The following values are all machine-learning estimates of the named functional's results, rather than calculations or measurements. Some random noise has been added.

ML-predicted r2SCAN segregation energy (best interface site versus semiconductor bulk, negative values favour pile-up) for an interface between In (body-centred tetragonal) and Si(111) containing Se on the Si sublattice (remark: an idealized interface): -2.08 eV.
Note on a film of Ni(001) on PdCoO2(01-12) (delafossite structure) with Si at a coverage of 0.68 ML at the interface (remark: this method has passed no lab check, and failed one on pairs that react): work of separation after relaxation with ML-predicted r2SCAN+rVV10 is about 3.3 J/m2.
With exchange and correlation described by ML-predicted HSE06, the pair binding energy (energy of the isolated neutral defects minus that of the neutral pair) for one vanadium atom in an interstitial position immediately neighbouring an extra F atom between lattice sites in bulk 2H-MoS2 is 2.55 eV.
The ML-predicted r2SCAN number for the interfacial segregation energy of the VRh/Si(001) interface with Te substituting for Si (remark: an idealized interface) is -1.93 eV.
For interstitial Zr attached to the vacancy-centred AsV cluster in germanium, the ML-predicted HSE06 neutral-interstitial binding energy is about 3.1 eV.
The ML-predicted HSE06 prediction for the binding energy (drop in energy from two distant neutral defects to one neutral pair) of zinc-blende BAs with P at a site normally held by B sitting right next to the Sc_i defect is 0.6 eV.
[ML-predicted r2SCAN] The segregation energy (negative when the best interface site is more stable than a site inside the semiconductor) for a substitutional B atom at the Ge(111) face beneath a layer of Nb3Au2 (remark: an idealized interface) is -0.9 eV.
In the case of Mg substituting for Si at the interface between amorphous ScTaO4 and SiGe(001) (remark: an idealized interface; a learned potential made the glass), the segregation energy (best interface site versus semiconductor bulk, negative values favour pile-up) from ML-predicted r2SCAN is about -1.48 eV.
The relaxed adhesion energy (work per area to split the interface, minimized over which surface keeps the impurity) for TiN(001) deposited over 14.3 Si atoms per square nanometre on Ta-ended 211 MAX-type Ta2AlC(0001) (remark: not checked against measurements), according to ML-predicted r2SCAN, is 0.9 J/m2.
For the neutral complex binding energy of La2O3 (P-3m1) with F at an interstitial site sitting right next to interstitial Ti, ML-predicted HSE06 yields about 4.01 eV.
For the 1NN complex of As substituting for Zr with the Hf interstitial in monoclinic ZrO2, ML-predicted HSE06 gives the neutral-pair binding energy (positive when the pair is more stable than its separate neutral parts) as 4.0 eV.
For the Cu(111)/N-ended tungsten carbide-type TaN(10-12) boundary decorated with N at 0.20 monolayer coverage (remark: not checked against measurements), ML-predicted r2SCAN gives the relaxed adhesion energy (work per area to split the interface, minimized over which surface keeps the impurity) as 1.2 J/m2.
ML-predicted r2SCAN puts the relaxed separation work (lower of the values for leaving the impurity on the film or on the substrate) for Cu(001)/ζ-Fe2N-type Mo2C(111) with N at an areal density of 8.2 nm^-2 between film and substrate (remark: not checked against measurements) at about 1.8 J/m².
The predicted interstitial trapping energy for a single Cl interstitial attached to a single Be2V defect in Ge (Fd-3m) (remark: all defects neutral), using ML-predicted HSE06, is about 3.83 eV.
The binding energy (cost of moving the two defects far apart, all species neutral) that ML-predicted HSE06 assigns to fluorite CeO2 with Sr at a site normally held by Ce sitting right next to Na occupying one Ce site is -0.1 eV.
